At the ML model of the study of adsorption in HSE06+D4 (starting from r2SCAN's structures) level, the orthorhombic Y4GaSbS9 (1 1 0) surface (No. 41) shows an E_ads of CO (HSE06+D4) of -0.7 eV.

According to ML-r²SCAN, FeB-type YbAg has a plasma frequency of 3.4 eV.